Surrogate-model predictions

Compound  Functional  Remark  W_sep [J m⁻²]
bcc W(100)/pyrite-type PdAs2(100)  ML-predicted r2SCAN+rVV10  -  3.77
hexagonal PtSb(10-10)/fcc Cu(111)  ML-predicted r2SCAN+rVV10  -  1.75
CsCl-type SmRh(100)/hexagonal TlInS2(10-10)  ML-predicted r2SCAN+rVV10  this method failed a lab check: work of separation  2.16
F-43m GaSb(111)B on P63/mmc MoSe2(0001)  ML-predicted r2SCAN+rVV10  -  0.25
cubic CoSi(110)/cubic Li2Te(110)  ML-predicted r2SCAN+rVV10  this method failed a lab check: work of separation  0.92
Zr(0001) on BaSO4(100) (baryte structure)  ML-predicted r2SCAN+rVV10  this method failed a lab check: a work of adhesion's change between two substrates  1.15
tetragonal Sr2Nb5O9(001)/tetragonal HfO2(001)  ML-predicted r2SCAN+rVV10  this method failed a lab check: work of separation  1.54
Rh(111)/Al-terminated Ti2AlN(0001) (211 MAX structure) interface  ML-predicted r2SCAN+rVV10  this method has passed no lab check, and failed one on pairs that react  4.91
A15 Nb3Au(110)/orthorhombic Si2N2O(110)  ML-predicted r2SCAN+rVV10  this method failed a lab check: work of separation  2.97
hexagonal Sr(10-10)/B27-TiB(001)  ML-predicted r2SCAN+rVV10  -  1.89
Au(001)/Al-terminated AlB2(0001) (aluminium diboride structure) interface  ML-predicted r2SCAN+rVV10  this method has passed no lab check, and failed one on pairs that react  3.1
CuPd(110)/Li3PO4(010) (lithiophosphate structure) interface  ML-predicted r2SCAN+rVV10  this method failed a lab check: a work of adhesion's change between two substrates  0.8
bcc Mo(100)/hexagonal WS2(0001)  ML-predicted r2SCAN+rVV10  this method failed a lab check: work of separation  1.57
hexagonal Cr2AlC(0001)/tetragonal CuAl2(211)  ML-predicted r2SCAN+rVV10  -  4.39
P-3m1 TiTe2(0001) on P63/mmc K3As(0001)  ML-predicted r2SCAN+rVV10  this method failed a lab check: work of separation  0.51
orthorhombic Ru5Si3(110)/rhombohedral NaInSe2(01-12)  ML-predicted r2SCAN+rVV10  this method failed a lab check: work of separation  1.47
cubic VH2(110)/orthorhombic ScSi(010)  ML-predicted r2SCAN+rVV10  -  3.1
cubic ZrIr3(111)/rhombohedral Al2O3(0001)  ML-predicted r2SCAN+rVV10  this method failed a lab check: work of separation  2.11
F-43m BN(100) on R-3m MgCN2(01-12)  ML-predicted r2SCAN+rVV10  -  1.68
TiSi2(010) (Cmcm)/fcc Rh(110)  ML-predicted r2SCAN+rVV10  -  5.46
monoclinic Ni3Sn4(20-1)/hexagonal MgB2(0001)  ML-predicted r2SCAN+rVV10  -  3.04
hcp Os(10-10)/hexagonal ScTe(10-10)  ML-predicted r2SCAN+rVV10  -  2.1
P21/c Ba3As14(011) on Fm-3m CaO(100)  ML-predicted r2SCAN+rVV10  -  0.16
hexagonal SrAg5(0001)/tetragonal AlGaAs2(100) [zincblende (110)]  ML-predicted r2SCAN+rVV10  this method failed a lab check: work of separation  1.33